Properties predicted by machine learning:

We ran ML-r2SCAN with HSE06 band edges on Zn on Ra's site in Ra3ZnNb2O9 [P-3m1] (in the growth that favours it most) (remark: further charges may be stable) and found that its formation energy for E$_F$ in the middle of the band gap is 2.22 eV.
We ran ML-r2SCAN+rVV10 with HSE06 band edges on S on K's site in K4Ta2S11 [P-1] (in the growth that favours it most) (remark: further charges may be stable) and found that its formation energy for E$_F$ in the middle of the band gap is 0.85 eV.
We ran ML-r2SCAN with HSE06 band edges on Y$_{\mathrm{Sr}}$ in tetragonal SrWO$_4$ (strontium tungsten oxide) [I4$_1$/a, tetragonal] (growth conditions giving the lowest defect formation energy) (remark: further charges may be stable) and found that its formation energy for E$_F$ in the middle of the band gap is -0.96 eV.
When Mg$_{\mathrm{Hg}}$ in cubic Hg$_3$BeSe$_4$ [P-43m, cubic] is calculated with an ML model of the study of a defect (r2SCAN, against HSE06's band edges) (remark: further charges may be stable), the mid-gap defect formation energy in the most favourable chemical-potential limit is 0.00 eV.